{"formula": "YAl7Co4Ir21Pt7", "sg": "Cm", "xc": "ML-r²SCAN", "spin polarization P at the Fermi energy [%]": -4}
{"formula": "CaMn3Ge2", "sg": "P63/mmc", "xc": "ML-r²SCAN", "spin polarization P at the Fermi energy [%]": -6}
{"formula": "Ba3HgB3Ir5", "sg": "P63mc", "xc": "ML-r²SCAN", "spin polarization P at the Fermi energy [%]": 2}
{"formula": "Sr2NiPt4Si3", "sg": "P-4m2", "xc": "ML-r²SCAN", "spin polarization P at the Fermi energy [%]": -11}